Properties predicted by machine learning.

With ML-r2SCAN, we obtain for BaSrMgGa [I4/mmm, No. 139] a ΔE_f of -0.21 eV per atom.
Calculations on Co2Ge2Pt5C5 [P4/mmm, No. 123] with ML-r2SCAN yield a ΔE_f of 0.17 eV per atom.